Properties predicted by machine learning for real and hypothetical materials

We ran ML-r²SCAN on MoPt6In (P4/mmm) and found that its unscreened plasma energy (minimum over polarisation directions) is 2.62 eV. When Cr4SeF3 (I4/mmm) is calculated with ML-r²SCAN, the unscreened plasma energy (minimum over polarisation directions) is 1.63 eV. We ran ML-r²SCAN on ScTi3Zr3N8 (R-3m) and found that its unscreened plasma energy (minimum over polarisation directions) is 4.73 eV. We ran ML-r²SCAN on Al3V8Sb8Au6 (Imm2) and found that its unscreened plasma energy (minimum over polarisation directions) is 0.93 eV. We ran ML-r²SCAN on Ca6Mg12Mn2NbPt15 (Cm) and found that its unscreened plasma energy (minimum over polarisation directions) is 2.41 eV. When Sr2InGe3 (Fmmm) is calculated with ML-r²SCAN, the unscreened plasma energy (minimum over polarisation directions) is 2.91 eV. We ran ML-r²SCAN on Ba4ZnSi3Ni2C (Cmmm) and found that its unscreened plasma energy (minimum over polarisation directions) is 1.12 eV. We ran ML-r²SCAN on Ca2Pt4Sb3As (P-4m2) and found that its unscreened plasma energy (minimum over polarisation directions) is 2.91 eV. We ran ML-r²SCAN on Zn4Fe3Si2Ru3 (Cm) and found that its unscreened plasma energy (minimum over polarisation directions) is 2.30 eV. When Pt3IrCu4 (I4/mmm) is calculated with ML-r²SCAN, the unscreened plasma energy (minimum over polarisation directions) is 4.40 eV. We ran ML-r²SCAN on Mn3In2Ga (P4/mmm) and found that its unscreened plasma energy (minimum over polarisation directions) is 2.99 eV. When Ba2Zn3Al2 (C2/m) is calculated with ML-r²SCAN, the unscreened plasma energy (minimum over polarisation directions) is 2.64 eV. When Ba3Sr4Mg4 (Immm) is calculated with ML-r²SCAN, the unscreened plasma energy (minimum over polarisation directions) is 1.80 eV. We ran ML-r²SCAN on SrLaHfZr7Si2Ir2 (P4mm) and found that its unscreened plasma energy (minimum over polarisation directions) is 1.65 eV. When Ca5Y2AlZn4Cr8 (P-1) is calculated with ML-r²SCAN, the unscreened plasma energy (minimum over polarisation directions) is 1.33 eV. When HfTi3Se (Pnma) is calculated with ML-r²SCAN, the unscreened plasma energy (minimum over polarisation directions) is 1.55 eV. When HfTi3Ni2 (Cmcm) is calculated with ML-r²SCAN, the unscreened plasma energy (minimum over polarisation directions) is 2.05 eV. When Sr2Ca2Ni2Ag6Pd5 (I-4m2) is calculated with ML-r²SCAN, the unscreened plasma energy (minimum over polarisation directions) is 3.18 eV. When BaCa8Ga2 (C2/m) is calculated with ML-r²SCAN, the unscreened plasma energy (minimum over polarisation directions) is 1.42 eV. When Hf13Zr4Si3Sn3C10 (R3) is calculated with ML-r²SCAN, the unscreened plasma energy (minimum over polarisation directions) is 1.96 eV. When Ti5Co3Ge2Ir2Ru2 (P1) is calculated with ML-r²SCAN, the unscreened plasma energy (minimum over polarisation directions) is 1.60 eV. When V5AlGe2 (I4/mcm) is calculated with ML-r²SCAN, the unscreened plasma energy (minimum over polarisation directions) is 1.67 eV. We ran ML-r²SCAN on ScW2Mn9 (C2) and found that its unscreened plasma energy (minimum over polarisation directions) is 1.18 eV. When HgGa4 (Ccce) is calculated with ML-r²SCAN, the unscreened plasma energy (minimum over polarisation directions) is 6.25 eV.